HoMoO4Cl(31-1) slab (#12) / ML-r2SCAN+rVV10 (remark: 4f levels left out) / E$_{vac}$ − E$_{VBM}$ 7.92 eV
K$_3$BiF$_6$ (100) (P2$_1$/c) / ML-r²SCAN / E$_{vac}$ − E$_{VBM}$ 6.23 eV
Ho$_2$BaO$_5$ (210) (Pnma) / ML-r²SCAN (remark: 4f levels left out) / E$_{vac}$ − E$_{VBM}$ 4.80 eV
LiZn$_3$Ga$_3$HgN$_{12}$ (110) (Imm2) / ML-r²SCAN / E$_{vac}$ − E$_{VBM}$ 4.84 eV
ordered Ga$_{0.5}$Al$_{0.5}$Sb (110) (I-42d) / ML-r2SCAN+rVV10 / E$_{vac}$ − E$_{VBM}$ 4.92 eV
Al2GeSe4 (P-3m1), (01-11) surface / ML-r2SCAN+rVV10 / E$_{vac}$ − E$_{VBM}$ 5.19 eV
SnZrO$_4$ (010) (P2/c) / ML-r2SCAN+rVV10 / E$_{vac}$ − E$_{VBM}$ 7.39 eV
Ti$_3$Sb$_2$(PO$_4$)$_6$ (10-10) (R3) / ML-r2SCAN+D4 / E$_{vac}$ − E$_{VBM}$ 7.77 eV
Ni$_2$MgSiAs$_2$S$_2$ (100) (C2) / ML-r²SCAN / E$_{vac}$ − E$_{VBM}$ 5.12 eV
zinc thioaluminate (001) (P-42m) / ML-r²SCAN / E$_{vac}$ − E$_{VBM}$ 6.09 eV
Cs2ScZrO3N (P21/m), (001) surface / ML-r2SCAN+rVV10 / E$_{vac}$ − E$_{VBM}$ 2.03 eV
Cs2Cu3Au3S4 (P-1), (-311) surface / ML-r2SCAN+rVV10 / E$_{vac}$ − E$_{VBM}$ 4.21 eV